Surrogate-model predictions

zinc-blende SiC, substitutional O on the C site neighboring substitutional Sc on the C site; ML-predicted HSE06; pair binding energy for O_C (q = +2) + Sc_C (q = 0) -> (O_C-Sc_C) (q = +2) (positive means attraction): 1.07 eV
HfZrO₄ (Pc), substitutional Ca on the Zr site neighboring interstitial O, an ordered alloy; ML-estimated HSE06 (remark: shallow levels aren't counted); (0/-2) level relative to the valence band maximum: 1.6 eV